Approximate values from a learned model.

Nd2CoPtO6 (P2_1/c) was studied in ML-r²SCAN+U, where its hole effective mass equals 2.42 m_0.
LuAl3O6 (Iba2) was studied in ML-DFT-r2SCAN, where its hole effective mass equals 3.07 m_0.
Sr3Hf3Rh2W3O21 (P2_1/c) was studied in ML-r²SCAN+rVV10, where its modulus of rigidity (G) equals 70 GPa.
I-42d AgInS2(110) on P63mc ZnO(10-10) was studied in ML-r²SCAN+rVV10 with HSE06 band edges, where its valence band offset ΔEv (positive if lower in ZnO) equals 1.17 eV.
Ga2Sn (Pnma) was studied in ML-DFT-HSE06, where its estimated band-gap energy equals 0.00 eV.
Within ML-DFT-r2SCAN, Sc2PdAg (Amm2) is found to have an estimated band-gap energy of 0.00 eV.
Rb5TlF6 (C2/m) was studied in ML-DFT-r2SCAN, where its isotope-pure κph at T = 300 K, averaged over directions (BTE, r2SCAN) equals 0.88 W m-1 K-1.
Within ML-DFT-r2SCAN, amorphous Sb19Te12S69 (remark: a learned potential made the glass) is found to have a static dielectric constant ε0 of 14.9.
Within ML-r²SCAN+rVV10 with HSE06 band edges, R-3m PtCoO2(0001) on P42/mnm ZnF2(100) (remark: this method failed a lab check) is found to have a φBn of 2.06 eV.
Within ML-r²SCAN+rVV10 with HSE06 band edges, a PbSb2O6 (11-20)/Bi2Se3 (0001) junction is found to have a valence band offset ΔEv (positive if lower in Bi2Se3) of -1.33 eV.
Within ML-DFT-r2SCAN, Cu3B6O12·H2O (Fdd2) is found to have a hole effective mass of 8.9 m_0.
Within ML-r²SCAN+rVV10, NaTaS6(100) (Cc) is found to have a γ_surf of 0.22 J/m^2.
Zn2Ge3O8(100) (C2/m) (from the bulk band edges) was studied in ML-DFT-HSE06, where its ionization potential equals 7.40 eV.
Ra6SbP2I3 (C2/m) was studied in ML-r²SCAN+rVV10, where its hole effective mass equals 3.6 m_0.
Ca4MgAg5 (P4/mmm) was studied in ML-DFT-r2SCAN, where its formation enthalpy equals -0.24 eV atom⁻¹.
the Au (111)/GaP (110) interface, lattice match 3 was studied in ML-r²SCAN+rVV10 (remark: this method failed a lab check), where its work per unit area to separate the interface into two free surfaces equals 1.33 J/m^2.